# Machine-learning estimates for materials that may not exist (not first-principles results)

Crystal  Functional  Remark  Tensile modulus [GPa]
amorphous Si68B22Mg10 oxynitride with 61% N  ML-r²SCAN+rVV10  a learned potential made the glass  159